Note: every value here is a machine-learned estimate of the named method's result; none was calculated or measured. Some random noise has been added.

Result for the 1NN complex of Si substituting for Mo with the Ta_Mo substitutional defect in monolayer MoS2, estimated HSE06 level, pair binding energy (energy of the isolated neutral defects minus that of the neutral pair): 0.7 eV.
Result for the Fe interstitial paired with the Sb-on-N substitution at nearest-neighbour distance in Si3N4 (P63/m), estimated HSE06 level, pair binding strength (energy by which the neutral pair lies below its separate neutral constituents): about 1.4 eV.
Method: estimated HSE06; property: incremental binding energy (separate cluster and interstitial minus the combined complex, all neutral); structure: a single P3V defect in Si with the Cu interstitial attached; value: about 3.7 eV.
What does estimated HSE06 give for the pair binding energy of the Ni-on-Ge substitution and interstitial Na side by side in germanium (remark: all defects neutral)? 1.3 eV.
In the case of an interface between Mo2C and SiGe(001) containing F at an interstitial site (remark: an idealized interface), the segregation energy per dopant atom from estimated r2SCAN is -1.3 eV.
Q: What is the estimated HSE06 pair binding energy for the Ga_Si substitutional defect in the first coordination shell of the Fe_Si substitutional defect in 4H-SiC (remark: all defects neutral)? A: 1.1 eV.
If you need the segregation energy (best interface site versus semiconductor bulk, negative values favour pile-up) for an extra Na atom between lattice sites at the buried interface of Sn (white tin)-covered SiGe(110) (remark: an idealized interface), estimated r2SCAN gives about -1.03 eV.
The estimated HSE06 number for the neutral-state binding energy of the first-neighbour pair formed by an extra Mn atom between lattice sites and the Na-on-La substitution in LaAlO3 (R-3c) is 5.8 eV.
According to estimated HSE06, the neutral-pair binding energy (positive when the pair is more stable than its separate neutral parts) for the Cd vacancy with a single Sc atom replacing Cd as its nearest neighbour in CdTe (F-43m) equals 1.5 eV.
System: interstitial F held at a single BV defect in Ge (remark: all defects neutral); functional: estimated HSE06; stepwise interstitial binding energy: 2.8 eV.
We consider substitutional Cl on the O site with Pd at an interstitial site as its nearest neighbour in Cu2O, for which the estimated HSE06 pair binding energy (energy of the isolated neutral defects minus that of the neutral pair) is 1.5 eV.
If you need the binding energy (energy released when two neutral defects form a neutral pair) for substitutional Zn on the Mo site directly beside As occupying one S site in monolayer MoS2, estimated HSE06 gives about 0.8 eV.
Applied to an extra C atom between lattice sites at the boundary between SiGe(001) and a film of YGe (remark: an idealized interface), estimated r2SCAN gives the dopant segregation energy (best interface site relative to the semiconductor interior, negative if the interface is preferred) as -2.3 eV.
Checked the estimated r2SCAN interfacial work of separation for PtCoO2(01-12) (delafossite structure) coated with Pd(001), with 11.6 atoms/nm² of B at the boundary (remark: not checked against measurements) and got 1.54 J/m².
Applied to Mg(0001)/rock salt-type LiF(110) with 11.5 atoms of C per square nanometre between film and substrate (remark: this method failed a lab check: a work of adhesion's change between two substrates), estimated r2SCAN+rVV10 gives the relaxed work of separation (impurity left on the energetically preferred surface) as 0.99 J/m².
With estimated r2SCAN, the relaxed interfacial work of separation for the Co(0001)/corundum-type In2O3(01-12) interface with S at a dose of 4.7e14 cm^-2 (remark: not checked against measurements) is 0.5 J/m2.
The predicted interfacial segregation energy (energy at the preferred interface site, taking the semiconductor interior as zero) for B substituting for Si at the interface between FeCo2Si and Si(110) (remark: an idealized interface), using estimated r2SCAN, is -0.7 eV.
Here the segregation energy (negative when the best interface site is more stable than a site inside the semiconductor) for Ga at a site normally held by Si sitting between the Y2In (relaxed from COD 1539401) film and the SiGe(001) surface (remark: an idealized interface) is given by estimated r2SCAN as -0.9 eV.
